Estimated by a model fitted to DFT

Formula	Theory	Remark	Work of separation W_sep [J/m²]
P2₁/c TaON(100)/P4₂/nmc HfO₂(001) interface	ML-predicted r2SCAN+rVV10	-	3.16
Fm-3m Fe₃Si(111)/Pm-3m FeNi₃(110) interface	ML-predicted r2SCAN+rVV10	-	5.38
P6/mmm ThNi₂(10-10)/Cmc2₁ MoP₂(021) interface	ML-predicted r2SCAN+rVV10	-	3.96
P-3m1 PtSe₂(0001)/P4₂/mnm RuO₂(110) interface	ML-predicted r2SCAN+rVV10	-	0.48
Pnma IrSi(101) on I4/mmm SrGa4(101)	ML-predicted r2SCAN+rVV10	-	2.07
Pm-3m Na₃OCl(100)/F-43m CdTe(110) interface	ML-predicted r2SCAN+rVV10	-	0.78
Pm-3m HoTl(100) on Pm-3m SrTiO3(100)	ML-predicted r2SCAN+rVV10	this method failed a lab check: work of separation	3.4
Co(0001) bonded to TaN(10−11) (ε-TaN type)	ML-predicted r2SCAN+rVV10	this method has passed no lab check, and failed one on pairs that react	3.46